Approximate values: calculated results with some random noise added.

The value we adopt for the approximate PBE0 complex binding energy for C_B^{+} + N_B^{+} ⇌ (C_B-N_B)^{2+} (isolated defects minus complex) of the C_B-N_B associate in hexagonal BN is -1.62 eV.
Approximate HSE06 puts the complex binding energy for neutral pair from neutral constituents (isolated defects minus complex) for the As_Si-P_Si associate in zinc-blende Si0.5Ge0.5 (ordered alloy) (remark: As_Si–P_Si(+1) can rearrange into a lower defect; As_Si–P_Si can rearrange into a lower defect; P_Si(+1) can rearrange into a lower defect) at -0.33 eV.
The table lists the approximate r2SCAN grain boundary segregation energy for the lowest-energy site for the Mo host with Ta solute at T = 650 K as about 0.14 eV.
Method: approximate HSE06; property: complex binding energy for In_Zn^{+} + H_i^{+} + 2 e⁻ ⇌ (In_Zn-H_i)^{0} (isolated defects minus complex); structure: In on Zn's site next to interstitial H in wurtzite ZnO (P63mc); value: about -0.3 eV.
In this work, the complex binding energy for Be_Al^{0} + Y_Al^{0} ⇌ (Be_Al-Y_Al)^{0} (isolated defects minus complex) for the Be_Al-Y_Al associate in AlN at the approximate PBE0 level is 0.07 eV.
Within approximate r2SCAN+rVV10 with HSE06 band edges, the CBO (film relative to the substrate) for a film of Ag2BaSnS4(010) on LaBr3(10-10) comes to -0.68 eV.
The approximate PBE0 data give the complex binding energy for C_N^{-} + Ti_Si^{-} ⇌ (C_N-Ti_Si)^{2-} (isolated defects minus complex) for the C_N-Ti_Si associate in beta-N4Si3 (P6_3/m, #176) as -0.87 eV.
Approximate r2SCAN+rVV10 with HSE06 band edges predicts the electron barrier height for the β-YF3-type YF3(010)–Os(0001) interface to be 3.60 eV.
The predicted VBO (film relative to the substrate) for a film of CaZrO3(100) on cubic GaN(110), using approximate r2SCAN+rVV10 with HSE06 band edges, is -1.3 eV.
Using approximate HSE06, we find that the migration energy for two-dimensional diffusion in the (0 0 1) plane for interstitial copper diffusion in trigonal La2O3 (P-3m1, #164, hexagonal, doubly positive, unpaired electrons: 1) (remark: The lowest form's or the saddle's largest moves, in the smaller cell and then in HSE06, add up to over 0.8 Å, so HSE06's value is less sure) is 0.41 eV.
Density functional theory with approximate r2SCAN (VASP, relaxed, force limit: 0.01) puts the energy of segregation from the bulk for C in a void of the film (site 1, with no as neighbours) at a contact of amorphous Ti0.33Si0.67 on Si, sample 4 at about -0.13 eV.
Within approximate HSE06, the migration barrier in all three dimensions for S migration by the vacancy mechanism in ZnSe (F-43m, zinc-blende, on Se's site, paired with a vacancy of Se, charge 0) comes to about 2.61 eV.
At the approximate PBE0 level, the complex binding energy for C_O^{2+} + N_O^{+} ⇌ (C_O-N_O)^{3+} (isolated defects minus complex) for the C_O-N_O associate in α-quartz O2Si (remark: C_O–N_O(+3) may not be converged; the host may rearrange around C_O–N_O(+3)) is about 3.04 eV.
Our approximate r2SCAN estimate of the energy of the lowest-lying structure found with net charge -2 and pair distance 4.17 Å, referenced to the closest pair for the Al_Zr-N_O associate in monoclinic ordered Hf0.5Zr0.5O2 (Pc, #7, ordered alloy) is -0.16 eV.
At the approximate r2SCAN+rVV10 with HSE06 band edges level, the hole barrier height for ML WSSe (S side down) supported on IrO2(110) (remark: this method failed a lab check: a barrier's change between two contacts, against spectra) is about 0.49 eV.
Our approximate r2SCAN (VASP, relaxed) estimate of the electron barrier height shift for a-Ti0.50Si0.50/Si (contact sample 6, dopant: Ga_Si, plane 4, site 1, NN: 4 Si) is about 0.6 eV.
